| formula | symmetry | method | elastic constant (C11) [GPa] |
|---|---|---|---|
| Ca4RhGa12 | Im-3m | ML-r2SCAN meta-GGA | 111 |
| Na2Hg2(MoO3)Cl4 | P21/m | ML-r2SCAN meta-GGA | 47 |